Machine-learning estimates, not calculations

{"formula": "HfO2", "case": "-1 state of Cu on interstitial sites, polar orthorhombic", "xc": "ML-r2SCAN", "migration barrier [eV]": 1.2}